Surrogate-model predictions for materials that may not exist (not calculations):

distrontium germanide (Sr2Ge) (space group Fm-3m, no. 225), (110) surface | an ML model of the study of adsorption in HSE06+D4 (starting from r²SCAN's structures) | ΔE_ads of F (HSE06-D4): -2.43 eV
LaFe2Si2(001) (space group I4/mmm, no. 139) | an ML model of the study of adsorption in HSE06+D4 (starting from r²SCAN's structures) | ΔE_ads of N (HSE06-D4): -1.09 eV
Zn2InBi2 (space group I4/mmm), (105) surface | ML-RPBE | ΔE_ads(COOH) at the RPBE level: 0.12 eV
zinc thiogallate (ZnGa2S4) (space group P1, no. 1), (100) surface | ML-RPBE | E_ads(H) from RPBE: 0.64 eV
ScAs3S6 (space group P3), (10-11) surface | ML-RPBE | E_ads(C) from RPBE: 4.15 eV
CuPdO2(301) (space group Pmna, no. 53) | ML-RPBE | E_ads(N) from RPBE: 1.51 eV
Cu4ScSn3Te8(01-117) (space group R-3m, no. 166) | ML-RPBE | E_ads(N) from RPBE: 1.42 eV
MgPd4Al3(10-11) (space group R3, no. 146) | an ML model of the study of adsorption in HSE06+D4 (starting from r²SCAN+rVV10's structures) | CO adsorption energy (HSE06+D4): -1.17 eV
TiNi3Si2 (space group C2/m), (20-1) surface | ML-RPBE | E_ads(Cl) from RPBE: -1.55 eV
La4BiSb2N2(11-3) (space group C2/m, no. 12) | ML-RPBE | E_ads(O) from RPBE: -1.17 eV
ZnVAs(210) (space group F-43m, no. 216) | ML-RPBE | E_ads(H) from RPBE: -0.21 eV
Mg4Cr6Nb6In2As9(001) (space group C2/m, no. 12) | an ML model of the study of adsorption in HSE06+D4 (starting from r²SCAN's structures) | ΔE_ads of O (HSE06-D4): -0.38 eV
La3Pd2B2N3 (space group I4/mmm), (001) surface | ML-r2SCAN meta-GGA | r²SCAN adsorption energy of CH3: 0.48 eV
Ti2Ge3(103) (space group Pmmn, no. 59) | ML-RPBE | E_ads(N) from RPBE: -0.64 eV
Ir2RhSb(110) (space group Fm-3m, no. 225) | ML-r2SCAN meta-GGA | C adsorption energy (r2SCAN): 1.85 eV
IrPd5(10-11) (space group P6/mmm, no. 191) | an ML model of the study of adsorption in HSE06 (starting from r²SCAN's structures) | adsorption energy E_ads of CH3 calculated with the HSE06 hybrid functional: 0.37 eV
MnBe8FeCo3Ir3(001) (space group P4/mmm, no. 123) | ML-RPBE | E_ads(Cl) from RPBE: -1.45 eV
Li2Rh3As(0001) (space group R-3m, no. 166) | ML-RPBE | ΔE_ads(CO) at the RPBE level: -2.21 eV
YCo2Al3(0001) (space group P6/mmm, no. 191) | an ML model of the study of adsorption in HSE06+D4 (starting from r²SCAN's structures) | ΔE_ads of H (HSE06-D4): -0.99 eV
Sm4ZrC4(001) (space group I4/m, no. 87) | ML-r2SCAN meta-GGA | F adsorption energy (r2SCAN): -2.67 eV
LaP2AuTe2O12 (space group P-3), (01-11) surface | ML-r2SCAN meta-GGA | r²SCAN adsorption energy of NO: 2.06 eV
Au3Ag4(0001) (space group R3, no. 146) | ML-RPBE | E_ads(O) from RPBE: 2.21 eV
CrGaO3(01-12) (space group R-3, no. 148) | ML-RPBE | ΔE_ads(CO) at the RPBE level: -0.59 eV
Ti2HfC2 (space group C2/c), (10-1) surface | an ML model of the study of adsorption in HSE06 (starting from r²SCAN's structures) | O adsorption energy (HSE06): -3.04 eV